Predictions of a model fitted to DFT (not first-principles results)

[ML-r²SCAN] La2Be2GeO7 (space group P-421m), 300 K: percentage share of four-phonon interactions in the scattering of heat-conducting phonons = 3.80
[ML-HSE06] HoTa2AsO9 (space group R3m) (remark: 4f levels left out): estimated minimum vertical band gap in the presence of SOC = 4.96 eV
[ML-r²SCAN] Dy3Cr3Cu3As4 (space group Pmc21): universal anisotropic index = 0.126
[ML-r²SCAN] Cu5BPd12Pt3 (space group P-3m1): magnitude of the spin polarisation of the Fermi-level density of states = 9.7 %
[ML-r²SCAN+U] Ba2CrUO6 (space group Fm-3m), at 300 K: lattice thermal conductivity = 8.2 W/(m K)
[ML-r²SCAN] ThFe2B2 (space group I4/mmm): maximum integrated spin magnetization within an atomic sphere = 1.49 Bohr magnetons
[ML-r²SCAN+rVV10] C14H10IS (space group Pmm2): gap to the next-higher conduction band = 0.07 eV
[ML-r²SCAN+rVV10 and r²SCAN] CsAuSe (space group Cmcm): intensity of the strongest infrared line = 55 km/mol
[ML-r²SCAN] NdCoSn (space group Pnma): opaque-surface solar absorptance α_sol = 50.7 %
[ML-r²SCAN] MnIr2Pd (space group I4/mmm): E_form (SOC) = -0.14 eV atom⁻¹
[ML-r²SCAN] Zr3Fe2Al3 (space group P-62m): spin polarization at EF = -11 %
[ML-r²SCAN] AgZrF4 (space group C2/m), 300 K: percentage share of four-phonon interactions in the scattering of heat-conducting phonons = 22.9
[ML-r²SCAN] La2MgMoO6 (space group Fm-3m): frequency of the strongest IR mode = 394 cm^-1
[ML-r²SCAN] CeAgSi2 (space group Cmcm): −ε′/ε″ (633 nm) = 0.05
[ML-r²SCAN + spin-orbit coupling] CsLaHg2H8 (space group R-3): CB spin splitting = 0.0 meV
[ML-r²SCAN+rVV10] LaSnTe (space group Pnma): Debye temperature (ΘD) = 221 K
[ML-r²SCAN] Nd3AsOS (space group P21/m): imaginary part of the dielectric constant due to interband transitions at 1 eV = 10.9
[ML-r²SCAN+U] CuCdO2 (space group C2/m), at 300 K: percentage share of four-phonon interactions in the scattering of heat-conducting phonons = 8.2
[ML-r²SCAN] FeRh3In2 (space group P-3m1): Debye temperature (ΘD) = 315 K
[ML-r²SCAN] Ge7N8 (space group Cm): mdh* = 2.84 m₀
[ML-r²SCAN] Sc3Ga2Si2 (space group C2/m): reflectance trough wavelength = 525 nm
[ML-r²SCAN] ScFe4N5 (space group P3m1): density of states at the Fermi level = 0.251 per eV per atom
[ML-r²SCAN] strontium disulfide (space group I4/mcm), 300 K: anharmonic phonon linewidth as a percentage of phonon frequency (weighted by heat capacity) = 1.97
[ML-r²SCAN+U] Rb2PbVF6 (space group R-3m): vibrational free energy F_vib at T = 1000 K = -420 meV/atom
[ML-HSE06] Ca3SI3Br (space group P21/m): estimated minimum vertical band gap in the presence of SOC = 4.21 eV
[ML-r²SCAN] SrTi8In3 (space group R3m): optical reflectivity R at 650 nm = 55.6 %
[ML-HSE06] Hg2TaF9 (space group P213): estimated Eg (direct) = 4.69 eV
[ML-r²SCAN] Ba5Ir2Ga2O5 (space group P4/nmm): elastic modulus (E) = 100 GPa
[ML-r²SCAN+rVV10] CuTa2S6 (space group C2/m): optical reflectivity R at 633 nm = 32.5 %
[ML-r²SCAN] Ba4CoO4S (space group P3m1): cell volume per atom = 21.5 A^3/atom
[ML-r²SCAN] Mn3Fe8Zn (space group R3m): shear sound velocity = 2.94 km s⁻¹
[ML-r²SCAN+rVV10 shifted to the HSE06 gap] YSb3S6 (space group P21/m): photovoltaic efficiency limit of a 0.5 μm film from direct optical transitions = 20.6 %